ML estimates.

## TiN(001) in contact with V₂O₅(001)
ML-r2SCAN+rVV10 with HSE06 band edges results
Schottky barrier Φ_n: 0.44 eV

## KNbO₃/LaAlₓLu₁₋ₓO₃ (x = 0.75) heterostructure, strained to SrTiO₃ (001)
an ML model of a dielectric-dependent hybrid + spin-orbit coupling results
remark: this method failed a lab check
barrier height for holes going from KNbO₃ to LaAl₀.₇₅Lu₀.₂₅O₃: -0.32 eV